This document contains no calculations or measurements, only machine-learned estimates of what each named method would give. Some random noise has been added.

For Ag at an interstitial site in the interfacial region of TiIr (relaxed from COD 1523519)/Si(001) (remark: an idealized interface), the ML-predicted r2SCAN dopant segregation energy (best interface site relative to the semiconductor interior, negative if the interface is preferred) is -2.64 eV.
With the ML-predicted r2SCAN functional, the segregation energy (energy change on moving the dopant from inside the semiconductor to its most stable interface site) for the B-on-Si substitution placed at the WGe2-on-Si(111) interface (remark: an idealized interface) works out to -1.4 eV.
In ML-predicted r2SCAN+rVV10, the relaxed separation work associated with the Cu(001)/V-ended 211 MAX-type V2AlC(0001) stack with Cl at a coverage of 0.38 ML between the layers (remark: this method has passed no lab check, and failed one on pairs that react) is 0.59 J/m².
The ML-predicted r2SCAN interface segregation energy (lowest-energy interface site minus semiconductor bulk site) for Be occupying one Si site at the SiGe(110) face beneath a layer of Li (remark: an idealized interface) is -0.81 eV.
The value we adopt for the ML-predicted r2SCAN energy of segregation (dopant at the optimal interface site minus dopant in the semiconductor) of the Au_i defect where amorphous Sc0.8Y0.2O1.5 meets Si(001) (remark: an idealized interface; a learned potential made the glass) is -1.23 eV.
Note that the ML-predicted r2SCAN+rVV10 relaxed interfacial work of separation for the interface between Tl(0001) and SnO2-ended cubic perovskite-type BaSnO3(001) containing H at a dose of 2.5e14 cm^-2 (remark: this method failed a lab check: a work of adhesion's change between two substrates) is 0.60 J/m².
Note that the ML-predicted HSE06 binding energy (neutral pair relative to its separate neutral parts, positive if bound) for an interstitial B atom and Au occupying one Al site side by side in AlAs is 3.5 eV.
Modelling the nearest-neighbour configuration of one C atom in place of a host O atom and a single Ag atom replacing Si in α-quartz SiO2 with ML-predicted HSE06, one finds that the neutral-pair binding energy is about 2.3 eV.
The predicted pair binding energy for the nearest-neighbour pair of one Ta atom in place of a host Ge atom and Se occupying one Si site in SiGe, ordered as zinc blende (the real alloy is random) (remark: all defects neutral), using ML-predicted HSE06, is 1.1 eV.
Turning to a single H atom replacing O with substitutional F on the O site as its nearest neighbour in tetragonal SrTiO3, the ML-predicted HSE06 binding energy (separated minus paired, all defects neutral) amounts to about 1.86 eV.
According to ML-predicted HSE06, the association energy (energy released on pairing, with all species neutral) for Mo at a site normally held by Si next to substitutional Zn in silicon equals about 0.65 eV.
In ML-predicted r2SCAN, the segregation energy (energy change on moving the dopant from inside the semiconductor to its most stable interface site) associated with an extra H atom between lattice sites at the boundary between Si(110) and a film of V3Pd (remark: an idealized interface) is -1.7 eV.
[ML-predicted r2SCAN] The relaxed work of separation (impurity left on the energetically preferred surface) for the CuPd(110)/GeO2(110) (rutile structure) interface with 13.1 atoms of F per square nanometre (remark: not checked against measurements) is 0.9 J/m².
For an interstitial Cl atom trapped by a monovacancy with one Bi substituted in its first shell in Si (Fd-3m), we find the ML-predicted HSE06 neutral-interstitial binding energy to be 3.4 eV.
In the ML-predicted HSE06 description of Sc at a site normally held by In with the Cl_i defect as its nearest neighbour in In0.5Ga0.5As, with In and Ga in alternate (001) planes (the real alloy is mostly random), the neutral complex binding energy is 0.4 eV.
ML-predicted HSE06 predicts the defect binding energy (pair and separate parts all uncharged, positive means bound) for Pt at an interstitial site as a nearest neighbour of Ag occupying one Si site in SiGe (F-43m) to be 0.96 eV.
Next is substitutional Fe on the Ge site directly beside the F-on-Si substitution in SiGe, ordered as zinc blende (the real alloy is random), where ML-predicted HSE06 puts the neutral complex binding energy at about 2.2 eV.
